Estimated by a model fitted to DFT

## monoclinic hafnium dioxide [P2_1/c, no. 14], arsenic-silver pair (As_{O}–Ag_{Hf})
surrogate DFT-HSE06 results
binding energy (positive if they attract) (Ag_Hf(-1) + As_O(+7) → Ag_Hf–As_O(+6)): 3.51 eV